README: all listed values are machine-learned estimates of what the stated method would give and should not be cited as calculations or measurements. Some random noise has been added.

In this work, the segregation energy (final minus initial energy as the dopant leaves the semiconductor interior for the best interface site) for the B_Si substitutional defect sitting between the Nb3Ir film and the Si(111) surface (remark: an idealized interface) at the ML-predicted r2SCAN level is -0.85 eV.
We report the ML-predicted HSE06 defect-defect binding energy for the first-neighbour pair formed by an interstitial Al atom and a single Au interstitial in SiO2 (P3221) (remark: all defects neutral) as about 3.65 eV.
In ML-predicted HSE06, the interstitial binding energy (relative to the existing neutral cluster and a distant neutral interstitial, positive if bound) associated with the dopant-decorated vacancy B4V in Si (Fd-3m) with the Hf interstitial attached is 5.23 eV.
Note that the ML-predicted r2SCAN interfacial segregation energy (energy at the preferred interface site, taking the semiconductor interior as zero) for C on a host lattice site at the junction of PdGe (MnP type) and Ge(001) (remark: an idealized interface) is -0.5 eV.
ML-predicted r2SCAN | a single Co interstitial sitting between the amorphous Y2O3 film and the Si(001) surface (remark: an idealized interface; a learned potential made the glass) | segregation energy per atom (most stable interface position minus a position inside the semiconductor) | about 0.14 eV
When substitutional S paired with the Nb interstitial at nearest-neighbour distance in Si is treated with ML-predicted HSE06, the neutral-state binding energy is 0.9 eV.
For the TiN(001)/N-ended ε-Fe2N-type Ta2N(-12-11) junction incorporating 3.9e14 atoms/cm² of Mn (remark: this method has passed no lab check, and failed one on pairs that react), the relaxed work of separation (impurity left on the energetically preferred surface) expected from ML-predicted r2SCAN+rVV10 is about 2.6 J/m².
The table lists the ML-predicted HSE06 defect-pair binding energy for the nearest-neighbour pair of the Br_Sb substitutional defect and a single C atom replacing Ga in GaSb (remark: all defects neutral) as 1.2 eV.
This section concerns a layer of Nb(110) on a substrate of TiN(110) (rock salt structure) with 6.8e14 atoms/cm² of B sandwiched between them (remark: this method has passed no lab check, and failed one on pairs that react), whose relaxed film-substrate work of separation in ML-predicted r2SCAN+rVV10 is about 4.2 J/m².
With ML-predicted HSE06, the pairwise binding energy for Ti substituting for Al as a nearest neighbour of an interstitial Zn atom in α-Al2O3 (remark: all defects neutral) is about 0.4 eV.
With the ML-predicted r2SCAN+rVV10 functional, the work of separation (relaxed separated slabs minus the joined interface, per unit area, with the impurity on its preferred side) for an overlayer of Au(001) on rutile-type SiO2(110) with 9.5e14 O atoms per square centimetre at the buried interface (remark: this method failed a lab check: a work of adhesion's change between two substrates) works out to 1.13 J/m2.
The value we adopt for the ML-predicted r2SCAN dopant segregation energy (positive if the dopant prefers the semiconductor interior to every interface site) of the Ni interstitial at an interface site in the YAs/SiGe(001) stack (remark: an idealized interface) is -1.26 eV.
ML-predicted r2SCAN | an overlayer of Al(111) on fluorite-type SrF2(110) with B impurities at 9.9e14 cm⁻² at the buried interface (remark: not checked against measurements) | film-substrate work of separation (including relaxation, with the impurity remaining on the surface where it is more stable) | 0.5 J/m2
ML-predicted r2SCAN predicts the interface segregation energy (lowest-energy interface site minus semiconductor bulk site) for a single Cl interstitial at the junction of ZrSi (FeB type) and Ge(111) (remark: an idealized interface) to be -3.2 eV.
For the vacancy-dopant cluster Se3MgV in silicon (remark: all defects neutral), the ML-predicted HSE06 overall binding energy is 9.5 eV.
Note that the ML-predicted r2SCAN interfacial dopant segregation energy for one P atom in place of a host Si atom at the junction of La and Si(111) (remark: an idealized interface) is -0.85 eV.
If ML-predicted r2SCAN is used for Ag(001) on TiC(001) (rock salt structure) with C at an areal density of 10.7 nm^-2 between them (remark: not checked against measurements), the resulting relaxed work of separation (impurity left on the energetically preferred surface) is about 1.5 J/m².
For the Sc interstitial trapped by a vacancy with one C on neighbouring lattice sites in silicon, ML-predicted HSE06 gives the interstitial detachment energy (cost of moving the added interstitial far from the cluster, all species neutral) as 4.65 eV.
